Approximate values: calculated results with some random noise added.

Turning to the interface of AlₓGa₁₋ₓP (x = 0.0625) with AlP, strained to AlP (001), the approximate HSE06 + spin-orbit coupling conduction band offset ΔE_c (positive if lower in Al₀.₀₆₂₅Ga₀.₉₃₇₅P) amounts to about -0.68 eV.
Using approximate HSE06 + spin-orbit coupling, we find that the conduction band offset ΔE_c (positive if lower in GaAs₀.₈₁₂₅P₀.₁₈₇₅) for GaAs0.8125P0.1875/GaAs0.25P0.75 on GaAs0.8125P0.1875(001) is about 0.09 eV.
With exchange and correlation described by approximate dielectric-dependent hybrid + spin-orbit coupling, the conduction band offset ΔE_c (positive if lower in AgTaO₃) for AgTaO3/Ba0.5Sr0.5GeO3 on AgTa0.25Sb0.75O3(001) (remark: this method failed a lab check: barrier for electrons) is -2.23 eV.
Applied to the interface of β-(AlₓGa₁₋ₓ)₂O₃ (x = 0.375) with β-AlₓIn₁₋ₓGaO₃ (x = 0.75), strained to β-Ga₂O₃ (010), approximate dielectric-dependent hybrid + spin-orbit coupling gives the conduction band offset ΔE_c (positive if lower in β-Al₀.₇₅Ga₁.₂₅O₃) as -0.1 eV.
When InAs/In0.25Al0.25Ga0.5Sb on Al0.625Ga0.375Sb(001) is treated with approximate HSE06 + spin-orbit coupling, the conduction band offset ΔE_c (positive if lower in InAs) is about 1.03 eV.
Note on the interface of GaAs₀.₀₆₂₅P₀.₈₁₂₅Sb₀.₁₂₅ with AlₓGa₁₋ₓP (x = 0.4375), strained to In₀.₀₆₂₅Ga₀.₉₃₇₅P (001): conduction band offset ΔE_c (positive if lower in GaAs₀.₀₆₂₅P₀.₈₁₂₅Sb₀.₁₂₅) with approximate HSE06 + spin-orbit coupling is -0.3 eV.
The table lists the approximate HSE06 + spin-orbit coupling conduction band offset ΔE_c (positive if lower in Al₀.₆₈₇₅Ga₀.₃₁₂₅As) for the interface of AlₓGa₁₋ₓAs (x = 0.6875) with MgS, strained to Ge (110) (remark: this method failed a lab check: barrier for electrons) as about -0.2 eV.
